# Predictions of a model fitted to DFT for materials that may not exist (not calculations)

Calculations on the InAsP (P content 81.25%)/AlAsSb (Sb content 43.75%) heterojunction on a (001) InP substrate with ML-HSE06 + spin-orbit coupling (remark: this method failed a lab check) yield a ΔEc (second layer relative to the first layer) of 0.7 eV.
With ML-HSE06 + spin-orbit coupling, we obtain for the In0.1875Al0.625Ga0.1875As/Zn0.75Mg0.25S0.375Se0.5625Te0.0625 heterojunction on a (110) Ge0.9375Sn0.0625 substrate (remark: this method failed a lab check) a ΔEc (second layer relative to the first layer) of -0.3 eV.